According to an ML model of a dielectric-dependent hybrid with spin–orbit coupling, a β-Ga₂O₃/β-(Al₀.₇₅Ga₀.₂₅)₂O₃ heterostructure, coherently strained to (−201)-oriented β-Al₀.₂₅In₀.₂₅Ga₁.₅O₃ (remark: this method failed a lab check) has a valence band step from β-Al₁.₅Ga₀.₅O₃ to β-Ga₂O₃ of 0.35 eV.